formula, space group, method, non-SOC r2SCAN band gap [eV]
tetragonal Ag2MgSnTe4, "I-42m, tetragonal", ML-DFT-r2SCAN, 0.41
In2S5, C2/m, ML-DFT-r2SCAN, 1.31
triclinic Ca2PH, "P-1, triclinic", ML-DFT-r2SCAN, 1.78
rhombohedral KAl(CO3)2, "R-3, rhombohedral", ML-DFT-r2SCAN, 5.58
laurionite (lead hydroxychloride), -, ML-DFT-r2SCAN, 3.82
triclinic Y2SbO5, "P-1, triclinic", ML-DFT-r2SCAN, 2.65
monoclinic C10H20ClNO3, "Cc, monoclinic", ML-DFT-r2SCAN, 5.65
trigonal Na4TlCl5, "P3221, trigonal", ML-DFT-r2SCAN, 4.13
C2H4Se8O6, P-1, ML-DFT-r2SCAN, 1.63
trigonal Ba3Ge4Te3Se4, "P-3m1, trigonal", ML-DFT-r2SCAN, 0.71
orthorhombic RaCaZnO3, "Cmcm, orthorhombic", ML-DFT-r2SCAN, 2.93
monoclinic Fr2Al2As2O, "C2/m, monoclinic", ML-DFT-r2SCAN, 1.87